Crystal & Space group & Theory & Real part ε$_{1}$ of the complex permittivity for 633 nm light \\
\hline
Pt$_{2}$AuZn intermetallic & #123 & ML-r²SCAN & -6.0 \\
Y$_{2}$Cu$_{3}$Zn$_{2}$ intermetallic & #12 & ML-r²SCAN & -9.9 \\
MgTe$_{2}$P & #25 & ML-r²SCAN & 6.1 \\
ZrNbCrIr intermetallic & #216 & ML-r²SCAN & 2.6 \\
Ba2Si6Bi & P-3m1 & ML-r²SCAN & 8.8 \\
Sc$_{3}$RuGa$_{2}$ intermetallic & #123 & ML-r²SCAN & 3.7 \\
ScMo2PtRh & P-4m2 & ML-r²SCAN & 1.2 \\
Cu$_{2}$RuY$_{8}$ intermetallic & #8 & ML-r²SCAN & -0.7 \\